Surrogate-model predictions

* ZrO₂(100) (Pca2₁) covered by MoN(10-10) (P6₃mc): ML-predicted r2SCAN+rVV10 (remark: this method failed a lab check: work of separation) separation work 1.85 J/m^2
* TiS₃(101) (P2₁/m) covered by Y₄C₅(010) (Pbam): ML-predicted r2SCAN+rVV10 (remark: this method failed a lab check: work of separation) separation work 2.41 J/m^2
* P63/mmc Tm(10-10) on Fm-3m TiN(100): ML-predicted r2SCAN+rVV10 separation work 2.41 J/m^2
* TiO₂(101) (I4₁/amd) covered by Sr₂GeSe₄(010) (Ama2): ML-predicted r2SCAN+rVV10 separation work 0.65 J/m^2